Crystal, Space group, System, Method, Remark, Result
ZrGe in bilayer form, -, -, ML-r²SCAN+rVV10, this method failed a lab check, work of separation 0.397 J/m²
Ir, Fm-3m, dilute Ag solute, ML-DFT (r2SCAN), -, heat of solution from its element 1.61 eV
Mg(0001) on TiO2(101) (anatase structure), -, -, ML-r²SCAN+rVV10 with HSE06 band edges, -, electron barrier 0.01 eV
barium strontium silicide BaSrSi, No. 216, temperature: 300, ML-r²SCAN+rVV10, -, mean lattice thermal conductivity with one isotope of each element at 300 K by the Boltzmann equation in r2SCAN 3.7 W/(m K)
Gd2OTe2, No. 72, -, ML-hybrid DFT (HSE06), -, estimated band gap 0.69 eV
copper scandium oxide CuScO2, No. 12, -, ML-DFT (r2SCAN), -, static dielectric constant 12.4
MgB2O4, No. 14, -, ML-r²SCAN+U, -, estimated band gap 6.88 eV
hafnium zirconium titanium nitride HfZr2Ti3N5, No. 75, -, "ML-r²SCAN, quasi-harmonic to first order", -, mean linear thermal expansion at 300 K by r2SCAN 6.7 10⁻⁶/K
LaScO3/K0.5Ag0.5TaO3 on LaScO3(001), -, -, an ML model of a dielectric-dependent hybrid + spin-orbit coupling, this method failed a lab check, hole barrier from the first layer into the second -0.28 eV
crystalline HfMoC2 on amorphous SiO2, -, -, ML-DFT (r2SCAN), a learned potential made the glass; this method failed a lab check, effective work function 3.94 eV
Sc16PdRh4SeS4, No. 63, (110) facet, ML-DFT (r2SCAN), -, work function 3.27 eV
potassium thallium antimonide K2TlSb, No. 225, -, ML-r²SCAN+rVV10, -, mean linear thermal expansion at 300 K 33.4 ppm/K
C20H14AlMn, No. 8, -, ML-r²SCAN+rVV10, -, hole mass 19.4 m_e
ordered In0.25Al0.75Sb, No. 215, "(111) facet, from the bulk band edges", ML-r²SCAN+rVV10, -, ionization potential 4.91 eV
K3Ga2(PO4)3, Pna21, "O vacancy, in the growth that favours it most", ML-r²SCAN with HSE06 band edges, further charges may be stable, formation energy with Fermi level in mid gap 0.81 eV
TiAl(101) on CeO2(111) (fluorite structure), -, -, ML-r²SCAN+rVV10 with HSE06 band edges, -, electron barrier 0.63 eV
amorphous As37Ge24Sb11Te28, -, -, ML-r²SCAN+rVV10, a learned potential made the glass, Young's modulus 29.6 GPa
"tetragonal TiAlN2(110) [rock salt (100)] on top of orthorhombic YAlO3(100), fit 2", -, -, ML-r²SCAN+rVV10, this method failed a lab check, work of separation 1.58 J/m²
Si2Se3, P-31m, -, ML-vdW-DF-cx, -, formation energy -0.33 eV/atom
tin copper oxide SnCuO3, No. 15, (10-1) facet, an ML model of the study of adsorption in HSE06+D4 (starting from r²SCAN's structures), -, adsorption energy of OH by HSE06+D4 1.03 eV
Hf4BN2, No. 164, "neutral V_N center, N-rich chemical potentials", ML-DFT (r2SCAN), -, formation energy 4.14 eV
intermetallic Y3Ga4, No. 148, -, ML-DFT (r2SCAN), -, bulk modulus 70 GPa
sodium neodymium iron oxide NaNd2FeO6, No. 14, -, ML-r²SCAN+U, -, hole mass 6.0 m_e
CoAl on ZnTe(001), -, -, ML-DFT (r2SCAN), -, interface energy 1.36 J/m²
a-Ga0.7Si0.3O1.65 gate dielectric on 4H-SiC, -, -, ML-r²SCAN with hybrid band edges, a learned potential made the glass; this method failed a lab check, electron barrier -0.16 eV
intermetallic CuZr4Mn2, No. 166, (01-15) facet, ML-DFT (r2SCAN), -, work function 3.62 eV
ML PdSe2 contacted by VS2, -, -, ML-r²SCAN+rVV10, -, unrelaxed work of separation 0.30 J/m²
intermetallic Fe4Rh2Pd3, No. 12, "Pd and Rh on each other's sites, charge: 0", ML-DFT (r2SCAN), -, energy to exchange two nearby atoms -0.08 eV
Si/Si0.9375Ge0.0625 heterostructure on Si0.09375Ge0.90625(001), -, -, ML-HSE06 + spin-orbit coupling, this method failed a lab check, hole barrier from the first layer into the second -0.03 eV
In0.25Al0.75N/In0.375Ga0.625N heterostructure on GaN(0001), -, -, ML-HSE06 + spin-orbit coupling, this method failed a lab check, hole barrier from the first layer into the second -0.54 eV
"trigonal SiO2(10-10) on top of InSe(0001) [P63/mmc], fit 2", -, -, ML-r²SCAN+rVV10, this method failed a lab check, work of separation 0.55 J/m²
cadmium beryllium sulfide CdBeS2, No. 122, -, ML-DFT (r2SCAN), -, mean lattice thermal conductivity with one isotope of each element at 300 K by the Boltzmann equation in r2SCAN 9.5 W/(m K)